amorphous hafnium tantalum zirconium aluminum oxide (Ta/(Hf+Ta+Zr+Al) = 0.23, Zr/(Hf+Ta+Zr+Al) = 0.11, Al/(Hf+Ta+Zr+Al) = 0.06)
functional: ML-r²SCAN+rVV10
remark: a learned potential made the glass
density: 8.43 g/cm³

amorphous PTaON (24.1 at.% P, 7.6 at.% Ta, 46.4 at.% O and 21.9 at.% N)
functional: ML-r²SCAN+rVV10
remark: a learned potential made the glass
density: 4.18 g/cm³

amorphous hafnium zinc oxide (Zn/(Hf+Zn) = 0.26)
functional: ML-r²SCAN+rVV10
remark: a learned potential made the glass
density: 8.81 g/cm³

amorphous Ge66Zr29Ba5 oxide
functional: ML-r²SCAN+rVV10
remark: a learned potential made the glass
density: 4.49 g/cm³

amorphous Te-Se-Sb (38 at.% Se and 16 at.% Sb, balance Te)
functional: ML-r²SCAN+rVV10
remark: a learned potential made the glass
density: 5.41 g/cm³

amorphous Co-Al-K (5 at.% Al and 4 at.% K, balance Co)
functional: ML-r²SCAN
remark: a learned potential made the glass
density: 7.91 g/cm³

amorphous Se-Sb-Te-Si (28 at.% Sb, 19 at.% Te and 15 at.% Si, balance Se)
functional: ML-r²SCAN+rVV10
remark: a learned potential made the glass
density: 4.71 g/cm³

amorphous indium silicon oxide (Si/(In+Si) = 0.46)
functional: ML-r²SCAN+rVV10
remark: a learned potential made the glass
density: 4.75 g/cm³

amorphous Zn62Mg38 oxide
functional: ML-r²SCAN+rVV10
remark: a learned potential made the glass
density: 4.53 g/cm³

amorphous Co-B-Fe (30 at.% B and 22 at.% Fe, balance Co)
functional: ML-r²SCAN
remark: a learned potential made the glass
density: 7.79 g/cm³

amorphous Se-Hf-Te (42 at.% Hf and 6 at.% Te, balance Se)
functional: ML-r²SCAN+rVV10
remark: a learned potential made the glass
density: 9.16 g/cm³

amorphous Al-La-O (cation ratio Al:La = 73:27)
functional: ML-r²SCAN+rVV10
remark: a learned potential made the glass
density: 4.21 g/cm³

amorphous gallium silicon lanthanum oxide (Si/(Ga+Si+La) = 0.17, La/(Ga+Si+La) = 0.14)
functional: ML-r²SCAN+rVV10
remark: a learned potential made the glass
density: 4.85 g/cm³

amorphous tungsten titanium zinc oxide (Ti/(W+Ti+Zn) = 0.35, Zn/(W+Ti+Zn) = 0.13)
functional: ML-r²SCAN+rVV10
remark: a learned potential made the glass
density: 5.22 g/cm³

amorphous Zr-Si-Hf-O (cation ratio Zr:Si:Hf = 75:20:5)
functional: ML-r²SCAN+rVV10
remark: a learned potential made the glass
density: 5.08 g/cm³

amorphous Hf-Zr-Si-O (cation ratio Hf:Zr:Si = 54:28:18)
functional: ML-r²SCAN+rVV10
remark: a learned potential made the glass
density: 7.06 g/cm³

amorphous Si74Zr13B13 oxide
functional: ML-r²SCAN+rVV10
remark: a learned potential made the glass
density: 2.51 g/cm³

amorphous Te-Sb-Ge-As (25 at.% Sb, 17 at.% Ge and 12 at.% As, balance Te)
functional: ML-r²SCAN+rVV10
remark: a learned potential made the glass
density: 5.67 g/cm³

amorphous ZrHfON (20.8 at.% Zr, 14.4 at.% Hf, 53.8 at.% O and 11 at.% N)
functional: ML-r²SCAN+rVV10
remark: a learned potential made the glass
density: 7.28 g/cm³

amorphous Ni-N-Si-W (35 at.% N, 8 at.% Si and 8 at.% W, balance Ni)
functional: ML-r²SCAN
remark: a learned potential made the glass
density: 7.55 g/cm³

amorphous Ga-N-Ti (45 at.% N and 9 at.% Ti, balance Ga)
functional: ML-r²SCAN
remark: a learned potential made the glass
density: 5.31 g/cm³

amorphous Hf66Si21Zr13 oxide
functional: ML-r²SCAN+rVV10
remark: a learned potential made the glass
density: 7.43 g/cm³

amorphous Se-Sb-Ge-S (17 at.% Sb, 12 at.% Ge and 8 at.% S, balance Se)
functional: ML-r²SCAN+rVV10
remark: a learned potential made the glass
density: 4.51 g/cm³

amorphous niobium titanium silicon tungsten oxide (Ti/(Nb+Ti+Si+W) = 0.23, Si/(Nb+Ti+Si+W) = 0.1, W/(Nb+Ti+Si+W) = 0.09)
functional: ML-r²SCAN+rVV10
remark: a learned potential made the glass
density: 4.10 g/cm³

amorphous HfLaWON (21.2 at.% Hf, 13.1 at.% La, 4.2 at.% W, 35 at.% O and 26.4 at.% N)
functional: ML-r²SCAN+rVV10
remark: a learned potential made the glass
density: 8.22 g/cm³

amorphous Sb-Se-Zn (40 at.% Se and 12 at.% Zn, balance Sb)
functional: ML-r²SCAN+rVV10
remark: a learned potential made the glass
density: 5.51 g/cm³

amorphous SiAlBON (19.8 at.% Si, 15.9 at.% Al, 7.3 at.% B, 22.2 at.% O and 34.8 at.% N)
functional: ML-r²SCAN+rVV10
remark: a learned potential made the glass
density: 2.85 g/cm³

amorphous Sn56Zn34In10 oxide
functional: ML-r²SCAN+rVV10
remark: a learned potential made the glass
density: 6.40 g/cm³

amorphous yttrium zirconium hafnium silicon oxide (Zr/(Y+Zr+Hf+Si) = 0.3, Hf/(Y+Zr+Hf+Si) = 0.12, Si/(Y+Zr+Hf+Si) = 0.04)
functional: ML-r²SCAN+rVV10
remark: a learned potential made the glass
density: 5.72 g/cm³

amorphous Sn60In18Ga12Zn10 oxide
functional: ML-r²SCAN+rVV10
remark: a learned potential made the glass
density: 6.47 g/cm³

amorphous potassium aluminum strontium oxide (Al/(K+Al+Sr) = 0.33, Sr/(K+Al+Sr) = 0.21)
functional: ML-r²SCAN+rVV10
remark: a learned potential made the glass
density: 3.20 g/cm³

amorphous lanthanum hafnium titanium oxide (Hf/(La+Hf+Ti) = 0.23, Ti/(La+Hf+Ti) = 0.12)
functional: ML-r²SCAN+rVV10
remark: a learned potential made the glass
density: 6.72 g/cm³